Machine-learning estimates, not calculations

Compound & Theory & Remark & Interface separation energy [J/m2] \\
\hline
SrSi₆N₈ (100) (Imm2) covered by W₅Si₃ (100) (I4/mcm) & estimated r2SCAN+rVV10 & this method failed a lab check: work of separation & 2.21 \\
ZrS (001) (P4/nmm) covered by Cd (0001) (P6₃/mmc) & estimated r2SCAN+rVV10 & - & 0.6 \\
CdTe (100) (F-43m) covered by TiAl (001) (P4/mmm) & estimated r2SCAN+rVV10 & this method failed a lab check: work of separation & 2.63 \\
P63/mmc Co(0001) on P-3m1 TiS2(0001) & estimated r2SCAN+rVV10 & this method failed a lab check: work of separation & 1.69 \\